BeGa<sub>2</sub>S<sub>4</sub> (space group #7)
functional: ML-r2SCAN
isotopically pure average lattice thermal conductivity at room temperature (r2SCAN, BTE): 15.4 W/(m K)

C<sub>28</sub>H<sub>29</sub>NO<sub>5</sub> (space group #1), at 300 K
functional: ML-r2SCAN
κ<sub>lat</sub> without phonon-isotope scattering: 1.25 W/(m K)

CaMnTeO<sub>6</sub> (space group #149), at 300 K
functional: ML-r2SCAN+U
κ<sub>lat</sub> without phonon-isotope scattering: 13.0 W/(m K)

CaAgB8W2O9 (space group P-1)
functional: ML-r2SCAN
isotopically pure average lattice thermal conductivity at room temperature (r2SCAN, BTE): 3.20 W/(m K)

Ca<sub>2</sub>La<sub>2</sub>O<sub>5</sub> (space group #15), temperature: 300
functional: ML-r2SCAN
isotopically pure average lattice thermal conductivity at room temperature (r2SCAN, BTE): 2.27 W/(m K)

SrZn<sub>7</sub>O<sub>8</sub> (space group #156), at 300 K
functional: ML-r2SCAN
κ<sub>lat</sub> without phonon-isotope scattering: 7.9 W/(m K)

BaHfWO<sub>6</sub> (space group #33), at 300 K
functional: ML-r2SCAN
κ<sub>lat</sub> without phonon-isotope scattering: 2.86 W/(m K)

CaCr<sub>2</sub>Se<sub>4</sub> (space group #227), at 300 K
functional: ML-r2SCAN
κ<sub>lat</sub> without phonon-isotope scattering: 4.9 W/(m K)